Rough figures, taken from calculations and perturbed at random.

For reference, the approximate hybrid DFT (HSE06) shift of the VBO and CBO (In<sub>0.5</sub>Al<sub>0.5</sub>P − In<sub>0.5</sub>Ga<sub>0.5</sub>P) for interstitial H at the In<sub>0.5</sub>Al<sub>0.5</sub>P/In<sub>0.5</sub>Ga<sub>0.5</sub>P(001) interface (1.55×10¹⁴ atoms/cm²) is about 0.0 eV.
Within the approximate DFT (r2SCAN) approximation, the impurity-induced band-offset change (Ge minus Si) for Sn_Ge or Sn_Si at the Ge/Si(111) interface (0.65×10¹⁴ atoms/cm²) takes the value 0.0 eV.
When the Fe-for-Ga or Fe-for-In substitution at the heterointerface of In<sub>0.5</sub>Ga<sub>0.5</sub>As on (001)-oriented InP (1.43×10¹⁴ atoms/cm²) is treated with approximate DFT (r2SCAN), the shift of the VBO and CBO (In<sub>0.5</sub>Ga<sub>0.5</sub>As − InP) is about -0.05 eV.
The approximate DFT (r2SCAN) functional places the shift of the VBO and CBO (Al<sub>0.25</sub>Ga<sub>0.75</sub>N − GaN) for interstitial Cl at the Al<sub>0.25</sub>Ga<sub>0.75</sub>N/GaN(0001) interface (2.85×10¹⁴ atoms/cm²) (remark: a nearly equal site gives another shift) at about 1.12 eV.
At the approximate DFT (r2SCAN) level, the shift of the VBO and CBO (Al<sub>0.25</sub>Ga<sub>0.75</sub>N − GaN) for the Mn-for-Al or Mn-for-Ga substitution at the heterointerface of Al<sub>0.25</sub>Ga<sub>0.75</sub>N on (0001)-oriented GaN (2.85×10¹⁴ atoms/cm²) is about 0.10 eV.
Approximate DFT (r2SCAN) | the In-for-Al or In-for-Ga substitution at the heterointerface of Al<sub>0.25</sub>Ga<sub>0.75</sub>N on (0001)-oriented GaN (0.71×10¹⁴ atoms/cm²) | shift of the VBO and CBO (Al<sub>0.25</sub>Ga<sub>0.75</sub>N − GaN) | -0.04 eV
For a system consisting of substitutional Pb on Ge or Si sites at the Si/Si<sub>0.75</sub>Ge<sub>0.25</sub>(001) heterointerface (1.66×10¹⁴ atoms/cm²) (remark: the alloy is an ordered stand-in), the approximate DFT (r2SCAN) shift of ΔE<sub>v</sub> and ΔE<sub>c</sub> (Si − Si<sub>0.75</sub>Ge<sub>0.25</sub>) is 0.00 eV.
The value we adopt for the approximate hybrid DFT (HSE06) shift of the VBO and CBO (In<sub>0.25</sub>Ga<sub>0.75</sub>N − GaN) of the Cd-for-Ga or Cd-for-In substitution at the heterointerface of In<sub>0.25</sub>Ga<sub>0.75</sub>N on (0001)-oriented GaN (2.85×10¹⁴ atoms/cm²) (remark: a nearly equal site gives another shift) is about 0.3 eV.
The shift of the VBO and CBO (In<sub>0.25</sub>Ga<sub>0.75</sub>As − GaAs) obtained with approximate hybrid DFT (HSE06) for Sb in place of As at the interface of In0.25Ga0.75As on GaAs(001) (1.56×10¹⁴ per cm²) is about 0.01 eV.
